Estimated by a model fitted to DFT

* CuAu-I ordered InGaAs2, Y–Cu defect pair (Y_Ga–Cu_In), ordered alloy: ML-estimated HSE06 (remark: shallow levels aren't counted) acceptor level (1-/0) above Ev 0.12 eV
* cadmium telluride (CdTe), C–Br defect pair (C_Te–Br_Te): ML-HSE06 (remark: shallow levels aren't counted) transition level (1-/1+) above Ev 0.28 eV
* monoclinic hafnium oxide in P21/c, no. 14, P–Ag defect pair (P_Hf–Ag_Hf): ML-predicted HSE06 (remark: shallow levels aren't counted) acceptor level (1-/0) above Ev 1.59 eV
* HfZrO4 in Pc, Sc on Hf's site next to interstitial Cr, an ordered alloy: estimated HSE06 (remark: shallow levels aren't counted) double donor level (1+/2+) above Ev 2.37 eV
* wurtzite GaN in P63mc, C on Ga's site next to Sr on Ga's site: ML-HSE06 (remark: shallow levels aren't counted) donor level (0/1+) above Ev 0.84 eV
* monoclinic ZrO2 in P21/c, C on O's site next to a vacancy of Zr: estimated HSE06 (remark: shallow levels aren't counted) transition level (0/2+) above Ev 2.76 eV
* α-Al2O3 in R-3c, K on Al's site next to interstitial O: ML-estimated HSE06 (remark: shallow levels aren't counted) double acceptor level (2-/1-) above Ev 2.57 eV
* wurtzite beryllium oxide in P63mc, no. 186, Si–Mo defect pair (Si_Be–Mo_Be): ML-estimated HSE06 (remark: shallow levels aren't counted) triple donor level (2+/3+) above Ev 3.98 eV
* silicon (Si), O–Ag defect pair (O_i–Ag_Si): surrogate HSE06 (remark: shallow levels aren't counted) acceptor level (1-/0) above Ev 0.79 eV
* magnesium oxide (MgO), F–Cl defect pair (F_i–Cl_O): ML-predicted HSE06 (remark: shallow levels aren't counted) double donor level (1+/2+) above Ev 0.39 eV
* hexagonal lanthanum oxide, Mn–As defect pair (Mn_i–As_La): estimated HSE06 (remark: shallow levels aren't counted) triple acceptor level (3-/2-) above Ev 4.27 eV
* bixbyite indium oxide, Be–N defect pair (Be_i–N_O): estimated HSE06 (remark: shallow levels aren't counted) transition level (5+/6+) above Ev 0.4 eV